# Machine-learning estimates for known or invented materials

NaSr₃PdO₆ in R-3c | ML-r²SCAN | ΔHf: -2.13 eV/atom
Hf₃AlC₄ in Pm-3m | ML-r²SCAN | direction-averaged coefficient of linear thermal expansion (CLTE) at 300 K: 6.9 ppm/K
Na₃Ce₂AgS₆ in C2/m | ML-r²SCAN | hole mass: 3.09 m_0
TiTa3C in P21/m | ML-r²SCAN | plasma frequency: 3.35 eV
Sc₂TaZn₃Cd₆Ru₃ in P-42m, (110) face | ML-r²SCAN | work function Φ: 3.95 eV
SrNi₂Al₉ in P6/mmm | ML-r²SCAN (remark: without LO-TO splitting) | top zone-centre optical mode: 449 cm⁻¹
ZnTaO3F in P2/m | ML-r²SCAN (remark: without LO-TO splitting) | top zone-centre optical mode: 916 cm⁻¹
Bi₄MnTe₇ in C2/m | ML-HSE06 | high-frequency dielectric constant: 20.4